Provenance: each value below was estimated by a machine-learned model emulating the named method, and none was calculated or measured. Some random noise has been added.

According to ML-HSE06 hybrid DFT, the binding energy of the complex (> 0 is attractive) for neutral pair from neutral constituents for the La_Be–P_O complex in wurtzite beryllium monoxide equals about 5.4 eV.
Checked the ML-HSE06 hybrid DFT trap binding energy (last interstitial only, all species neutral, positive if trapped) for the dopant-decorated vacancy Se2V in diamond cubic Si (Fd-3m) with a single hydrogen interstitial attached and got 2.5 eV.
With the ML-r2SCAN+rVV10 functional, the relaxed work of adhesion for Al(111) in contact with AlF3(01-12) (rhombohedral trifluoride structure) across an interface containing fluorine impurities at 3.5e14 cm⁻² (remark: this method failed a lab check: a work of adhesion's change between two substrates) works out to about 1.2 J m⁻².
Note on the interface between W(110) and ZrO2(110) (polar orthorhombic hafnia structure) containing nitrogen at 10.1 atoms per nm² (remark: this method failed a lab check: a work of adhesion's change between two substrates): relaxed interfacial work of separation with ML-r2SCAN+rVV10 is 1.2 J m⁻².
Checked the ML-r2SCAN meta-GGA relaxed separation work for an overlayer of TiN(001) on Mo-terminated Mo2B(001) (CuAl2 structure) with titanium impurities at 2.5e14 cm⁻² at the buried interface (remark: not checked against measurements) and got 2.1 J m⁻².
For C in an interstitial position adjacent to Cl on the O site in zirconium orthosilicate (I41/amd), ML-HSE06 hybrid DFT gives the binding energy (positive if they attract) (between neutral defects) as 2.5 eV.
The short answer is that the ML-HSE06 hybrid DFT binding energy (positive if they attract) (between neutral defects) for an interstitial vanadium atom paired with a P-on-Ti substitution in tetragonal SrTiO3 is about 2.66 eV.
What does ML-r2SCAN+rVV10 give for the interfacial work of separation of an overlayer of Cu(111) on ZrN(110) (rock salt structure) with phosphorus at 1/3 monolayer coverage at the buried interface (remark: this method has passed no lab check, and failed one on pairs that react)? 2.07 J m⁻².
The binding energy (positive if they attract) (between neutral defects) obtained with ML-HSE06 hybrid DFT for a nearest-neighbor Mo<sub>i</sub>–Ni<sub>i</sub> pair in diamond (C) is about 3.8 eV.
The table lists the ML-r2SCAN meta-GGA segregation energy (dopant energy at the best interface site minus that inside the semiconductor) for V on Ge(001) with antimony occupying one Ge site at the interface (remark: an idealized interface) as -1.1 eV.
Result for a film of Cr(110) on LaOBr(001) (matlockite structure) with 4.9e14 hydrogen atoms per square centimetre at the interface (remark: not checked against measurements), ML-r2SCAN meta-GGA level, work of separation (relaxed separated slabs minus the joined interface, per unit area, with the impurity on its preferred side): 0.4 J m⁻².
Going by ML-HSE06 hybrid DFT, the pairwise binding energy for a single scandium adatom and a single lanthanum atom replacing Mo in adjacent positions in the monolayer MoS2 lattice (remark: all defects neutral) should be about 3.0 eV.
This section concerns the complex formed when an interstitial palladium atom joins a complex of one vacancy and one Sb on adjoining lattice sites in α-germanium (remark: all defects neutral), whose interstitial-to-cluster binding energy in ML-HSE06 hybrid DFT is 2.8 eV.
Within the ML-HSE06 hybrid DFT approximation, the complex binding energy for neutral pair from neutral constituents (positive = bound) for a pair made of a substitutional vanadium impurity at the Si site and a substitutional Ca impurity at the Ge site in zinc-blende SiGe (ordered alloy) takes the value 2.9 eV.
Modelling the AgMg(110)-on-ZrO2(111) (baddeleyite structure) interface carrying oxygen at an areal density of 8.8 nm^-2 (remark: not checked against measurements) with ML-r2SCAN meta-GGA, one finds that the relaxed separation work is 1.39 J m⁻².
